Neural-network predictions for materials that may not exist (not simulated directly).

With ML-PBE0, we obtain for rhombohedral Ag2ZrTeO6 (space group R3) an optical dielectric constant of 3.9.
Calculations on tetragonal MgZnSnTe4 (space group I-4) with ML-HSE yield an optical dielectric constant of 7.9.
With ML-r²SCAN, we obtain for monoclinic Sr3Sc2AlIn3Se12 (space group P2_1/m) an optical dielectric constant of 6.8.
Calculations on Gd2HgTiO6 (space group R3) with ML-HSE yield an optical dielectric constant of 4.7.
Calculations on triclinic Ag2InAsSe4 (space group P1) with ML-r²SCAN yield an electronic contribution to the dielectric constant from r2SCAN of 11.
With ML-r2SCAN+rVV10 and HSE06, we obtain for orthorhombic Mg3PON3 (space group Pmn2_1) an optical dielectric constant of 3.6.
Calculations on hexagonal nickel(II) sulfide (space group P6_3/mmc) with ML-PBEsol+U yield an optical dielectric constant of 15.
Calculations on monoclinic BaAcMnN4 (space group P2_1/m) with ML-HSE yield an optical dielectric constant of 5.6.
Calculations on orthorhombic LiV2O5 (space group Cmc2_1) with ML-r2SCAN+U and HSE06 yield an optical dielectric constant of 4.0.
With ML-HSE, we obtain for Cu2GaBS4 (space group I-42m) an optical dielectric constant of 6.5.
With ML-r2SCAN and r2SCAN+rVV10, we obtain for monoclinic C5H12GaN (space group P2_1/c) an optical dielectric constant of 2.5.
With ML-r2SCANh, we obtain for tetragonal RbSn2(AsO4)3 (space group P4_2/ncm) an optical dielectric constant of 3.0.
Calculations on monoclinic Ba25CeZnSn4O36 (space group P2_1) with ML-r2SCANh yield an optical dielectric constant of 3.7.
With ML-HSE, we obtain for CdGa2Te4 (space group I-4) an optical dielectric constant of 8.
Calculations on monoclinic ordered MgSnAs0.5P1.5 (space group P2_1) with ML-r2SCANh yield an optical dielectric constant of 8.
Calculations on CuBe2AlO4 (space group P2/c) with ML-r2SCANh yield an optical dielectric constant of 3.8.
With ML-HSE, we obtain for orthorhombic Ca2CdNiSb2 (space group Cmcm) an optical dielectric constant of 14.
Calculations on rhombohedral BaSnTe2 (space group R-3m) with ML-r²SCAN yield an electronic contribution to the dielectric constant from r2SCAN of 10.
Calculations on HgV2O6 (space group Pbca) with ML-r²SCAN yield an optical dielectric constant of 5.9.
Calculations on KLi4AlO4 (space group P21/c) with ML-r²SCAN yield an optical dielectric constant of 2.7.
Calculations on trigonal Sr2CuP2WO11 (space group P-3m1) with ML-r2SCAN+U and PBEsol+U yield an optical dielectric constant of 3.7.
Calculations on cubic Sr4Ga6O12Te (space group I-43m) with ML-HSE yield an optical dielectric constant of 3.1.
With ML-r²SCAN, we obtain for triclinic Sr2Sc2B4O11 (space group P-1) an electronic contribution to the dielectric constant from r2SCAN of 3.2.
With ML-r²SCAN, we obtain for orthorhombic H10Pb6C14Se3O22 (space group C222_1) an optical dielectric constant of 3.6.
With ML-r²SCAN, we obtain for SrTaO2N (space group Pmc21) an optical dielectric constant of 6.1.
With ML-HSE, we obtain for monoclinic NaFe2Mo2O10H3 (space group C2/m) an optical dielectric constant of 3.4.
Calculations on triclinic AlIn2Ga3Se3S6 (space group P1) with ML-r²SCAN yield an electronic contribution to the dielectric constant from r2SCAN of 5.7.
Calculations on Zn3V4O13 (space group C2/c) with ML-r2SCANh yield an optical dielectric constant of 4.0.
With ML-r²SCAN, we obtain for triclinic ordered Li6PS5I0.75Cl0.25 (space group P-1) an optical dielectric constant of 3.7.
With ML-r²SCAN, we obtain for monoclinic CaLa2RuO6 (space group P2_1/c) an optical dielectric constant of 5.4.
With ML-r2SCAN and r2SCAN+rVV10, we obtain for Na2Li5Tc2BiBr18 (space group C2/m) an optical dielectric constant of 4.1.
Calculations on triclinic NaSb5O8 (space group P-1) with ML-HSE06, on the structure from r2SCAN+U yield an optical dielectric constant of 4.2.